Na5Tb4Si4Te16F (I-4); ML-DFT (r2SCAN); longitudinal e_max 0.33 C m⁻²
Zn4P6N12Se (I-43m); ML-DFT (r2SCAN); longitudinal e_max 0.14 C m⁻²
MnCrTi(TaO4)3 (R3c); ML-r2SCAN+U and HSE06; longitudinal e_max 0.68 C m⁻²
Sr2MgHfSe5 (Cmc2_1); ML-DFT (r2SCAN); longitudinal e_max 0.82 C m⁻²
Mg2InAsN4 (Pmn2_1); ML-DFT (r2SCAN); longitudinal e_max 1.17 C m⁻²
Mg3Zn2B2Se6O2 (Cmc21); ML-DFT (r2SCAN); longitudinal e_max 0.28 C m⁻²
LiPSe2 (Cc); ML-DFT (r2SCAN); longitudinal e_max 0.42 C m⁻²
Ba5Gd2CS10O2 (Cc); ML-DFT (r2SCAN); longitudinal e_max 0.29 C m⁻²
BaGa2SiS6 (P1); ML-DFT (r2SCAN); longitudinal e_max 0.60 C m⁻²
ordered Zn0.2Cd0.8Te (I-4); ML-r2SCAN+rVV10 and r2SCAN; longitudinal e_max 0.09 C m⁻²
Y5Ge2O12 (Pmn2_1); ML-r2SCAN+U and HSE06; longitudinal e_max 0.53 C m⁻²
RbBe2(BO3)F2 (R32); ML-DFT (r2SCAN); longitudinal e_max 0.00 C m⁻²
CrSnZrO6 (P4_2nm); ML-r2SCAN+U and HSE06; longitudinal e_max 0.71 C m⁻²
CsTiP2S8 (Cc); ML-DFT (r2SCAN); longitudinal e_max 0.10 C m⁻²
SrGa2SnS6 (P1); ML-DFT (r2SCAN); longitudinal e_max 0.70 C m⁻²
Rb2LiPO4 (Cmc2_1); ML-DFT (r2SCAN); longitudinal e_max 0.04 C m⁻²
MgCd2ZnTe4 (I-4); ML-r2SCAN+rVV10 and r2SCAN; longitudinal e_max 0.09 C m⁻²
Ba2HfZnTe12Se8 (P6_3); ML-r2SCAN+rVV10 and r2SCAN; longitudinal e_max 0.53 C m⁻²
SrBiAl3O7 (Cmm2); ML-DFT (r2SCAN); longitudinal e_max 0.83 C m⁻²
Mg4PaSbN6 (Cmc21); ML-DFT (r2SCAN); longitudinal e_max 1.48 C m⁻²
Cd3BeS4 (I-42m); ML-DFT (r2SCAN); longitudinal e_max 0.29 C m⁻²
AgCuZnSiSe4 (I-4); ML-r2SCAN+rVV10 and r2SCAN; longitudinal e_max 0.09 C m⁻²
Zn5Cd4Se6S3 (I-42d); ML-DFT (r2SCAN); longitudinal e_max 0.15 C m⁻²
RhSbSe (P213); ML-DFT (r2SCAN); longitudinal e_max 0.16 C m⁻²